Estimates, from a fitted model

For each compound: ML-estimated bulk modulus K [gigapascals]; ML-estimated melting point [K]; ML-estimated volume per atom [Å³/atom]
LaMg2H7 (space group P41212) is 55 1045 10.2
Ta0.98Zr0.02 is 190 3161 18.2
Ti2Nd2O5S2 is 120 1929 15.4
Co5Ru4 is 250 1699 12.3
CsS2 is 12 718 34
CdNa2Cl4 is 24 782 25
Au2InEu is 77 1304 22
LaC6 is 140 2330 10.9
NdZr2Si2C is 130 2223 18.2
Ti0.73V0.27 is 110 1567 16.5
PrDy3S6 is 79 1917 23
GeBi3Te is 38 669 32
ReMnBa2Se6 is 47 1357 26
Mo3Pt2N is 380 1883 13.4
Co2Cu3Ga7 is 120 921 14.0
AsRh2 is 200 1699 14.6
ZnAl3Re is 120 1482 15.8
MgAs2S6 is 20 731 23
CaAgF3 is 70 1127 14.4
NH4Sb4O6Cl is 30 694 14.1
MnTa2SrF14 is 39 808 14.2
Eu0.8Mg0.2 is 14 953 42
Pt3N is 240 1398 13.6
Mo3Sb6Te is 110 1456 22